Learned estimates of DFT results for known or invented materials.

Formula & Space group & Case & Method & Remark & Trap level E$_t$ − E$_v$ (+/0) [eV] \\
\hline
zinc mercury sulfide Zn$_3$HgS$_4$ & P$\bar{4}$3m, #215 & S-on-Hg antisite defect & ML-DFT-HSE06 & further charges may be stable & 0.7 \\
cubic InN & - & Ge at the In position & ML-DFT-HSE06 & further charges may be stable & 0.5 \\
silver lanthanum selenide AgLaSe$_2$ & I$\bar{4}$2d, #122 & La-on-Ag antisite defect & ML-r2SCAN with HSE06 band edges & further charges may be stable & 1.9 \\
GaVO4 & P-1 & interstitial Ga & ML-r2SCAN with HSE06 band edges & further charges may be stable & 3.6 \\
BaMg2P2 & P-3m1 & P vacancy & ML-DFT-HSE06 & further charges may be stable & 1.8 \\
Pb5Hf4ZrO15 & R3c & interstitial Pb & ML-DFT-HSE06 & further charges may be stable & 3.2 \\
scandium carbide Sc$_4$C$_3$ & I$\bar{4}$3d, #220 & H interstitial & ML-DFT-HSE06 & further charges may be stable & 0.9 \\
RhSiTe & P2$_1$/c, #14 & missing Te atom & ML-DFT-HSE06 & further charges may be stable & 0.4 \\
hafnium palladium aluminum antimonide Hf$_2$Pd$_2$AlSb & I$\bar{4}$2d, #122 & Te at the Sb position & ML-DFT-HSE06 & further charges may be stable & 0.7 \\
Pr2(HPO3)3·H2O & P21/c & Cl on O's site & ML-DFT-HSE06 & further charges may be stable; 4f levels left out & 4.2 \\
rubidium copper vanadium sulfide RbCu$_2$VS$_4$ & Ama2, #40 & Mo at the vanadium position & ML-DFT-HSE06 & further charges may be stable & 1.1 \\
Mg$_2$P$_2$Se$_6$ & R$\bar{3}$, #148 & F at the Se position & ML-DD-RSH-CAM & further charges may be stable & 0.9 \\
Zn5Se4S & R3m & Br on S's site & ML-DFT-HSE06 & further charges may be stable & 2.5 \\
VK$_3$O$_3$S & P2$_1$/m, #11 & F at the S position & ML-DFT-HSE06 & further charges may be stable & 2.9 \\
weberite-type Ca$_2$Sb$_2$O$_7$ & - & H interstitial & ML-DD-RSH-CAM & further charges may be stable & 5.3 \\
LaMg3Bi3 & R-3 & Te on Bi's site & ML-r2SCAN+rVV10 with HSE06 band edges & further charges may be stable & 1.0 \\